Formula & Symmetry & System & Functional & Result \\
\hline
Ni$_{7}$Sn (111) surface & No. 225 & - & ML-r²SCAN & E$_{ad}$ of H using r²SCAN -0.75 eV \\
Ga$_{4}$GdIr$_{5}$MgZr (010) surface & No. 44 & - & ML-RPBE & OH adsorption energy (RPBE) -0.98 eV \\
PtSn (201) surface & No. 198 & - & ML-r²SCAN & E$_{ad}$ of S using r²SCAN -0.60 eV \\
Bi$_{2}$CoO$_{6}$Tc (110) surface & No. 15 & - & ML-r²SCAN & H$_{2}$O adsorption energy using the regularized-restored SCAN (r²SCAN) functional -0.79 eV \\
Au$_{8}$Cu$_{9}$Mg$_{8}$Si$_{3}$ (0001) surface & No. 166 & - & ML-r²SCAN & E$_{ad}$ of H using r²SCAN -0.03 eV \\
Ge$_{6}$Ti$_{2}$W (001) surface & No. 21 & - & ML-RPBE & DFT-RPBE adsorption energy E$_{ads}$ of N -0.66 eV \\
Ge$_{12}$HO$_{30}$Zn$_{5}$ (001) surface & No. 8 & - & ML-r²SCAN & E$_{ad}$ of F using r²SCAN 0.96 eV \\
Mo4CH2 & Pbam & (010) surface & ML-RPBE & DFT-RPBE adsorption energy E$_{ads}$ of H -0.53 eV \\
Hf$_{6}$NiSb$_{2}$ (11-20) surface & No. 189 & - & an ML model of the study of adsorption in HSE06 (starting from r2SCAN's structures) & HSE06 ΔE$_{ads}$(H) -1.42 eV \\
B$_{5}$Sc$_{3}$Sn (0001) surface & No. 164 & - & ML-RPBE & OH adsorption energy (RPBE) -0.01 eV \\
Ba4In2SbAsO12 & P-3 & (0001) surface & ML-RPBE & DFT-RPBE adsorption energy E$_{ads}$ of H -0.38 eV \\
Cu2Sn2Ge & P-3m1 & (21-33) surface & ML-RPBE & DFT-RPBE adsorption energy E$_{ads}$ of H 0.28 eV \\
tetragonal In4ErSbTe3S4(111) slab & I4/mmm, #139 & - & ML-r²SCAN & E$_{ad}$ of H using r²SCAN -0.19 eV \\
V2Mn2C & P4/mmm & (100) surface & ML-r²SCAN & H$_{2}$O adsorption energy using the regularized-restored SCAN (r²SCAN) functional -0.83 eV \\
hafnium trialuminide (0001) surface & No. 194 & - & an ML model of the study of adsorption in HSE06 (starting from r2SCAN's structures) & HSE06 ΔE$_{ads}$(H) -0.54 eV \\
Dy$_{2}$Gd$_{14}$LaN$_{24}$Y$_{7}$ (0001) surface & No. 164 & - & ML-r²SCAN & CO adsorption energy using the regularized-restored SCAN (r²SCAN) functional -1.71 eV \\
CuTi4Te8 & P3m1 & (11-24) surface & ML-BEEF-vdW, on RPBE's structures & O adsorption energy (BEEF-vdW) -0.65 eV \\
Ga$_{8}$Pd$_{7}$Sr$_{9}$ (010) surface & No. 63 & - & an ML model of the study of adsorption in HSE06 (starting from r2SCAN's structures) & HSE06 ΔE$_{ads}$(H) -0.45 eV \\
Al$_{5}$Ge$_{12}$V$_{5}$ (131) surface & No. 65 & - & ML-RPBE & DFT-RPBE adsorption energy E$_{ads}$ of N -0.69 eV \\
Na9Ta5Te8O6 & P21 & (100) surface & ML-RPBE & DFT-RPBE adsorption energy E$_{ads}$ of H 0.08 eV \\
zirconium monobromide (0001) surface & No. 166 & - & an ML model of the study of adsorption in HSE06+D4 (starting from r2SCAN's structures) & adsorption energy ΔE_H calculated with HSE06+D4 -0.05 eV \\
Nb6Ru7 & R-3m & (0001) surface & ML-RPBE & CO adsorption energy (RPBE) -2.01 eV \\
GeMn$_{2}$ (010) surface & No. 69 & - & ML-RPBE & CO adsorption energy (RPBE) -1.11 eV \\
AlNiSi (100) surface & No. 11 & - & an ML model of the study of adsorption in HSE06 (starting from r2SCAN's structures) & HSE06 ΔE$_{ads}$(H) -0.44 eV \\